Estimates for ideal, clean interfaces

Within estimated r2SCAN+rVV10, the Im-3m Na(100)/I-42d MgSiAs2(110) interface (remark: this method failed a lab check: work of separation) is found to have a W_sep of 1 J m⁻².

the P-3m1 Sc2C(0001)/I4/mcm Ta2Ni(211) interface was studied in estimated r2SCAN+rVV10, where its W_sep equals 3.3 J m⁻².

the P41212 SiO2(001)/P-3m1 MgI2(0001) interface was studied in estimated r2SCAN+rVV10, where its W_sep equals 0.2 J m⁻².

the F-43m GaAs(111)B/P-3m1 AgScSe2(10-10) interface was studied in estimated r2SCAN+rVV10, where its W_sep equals 0.8 J m⁻².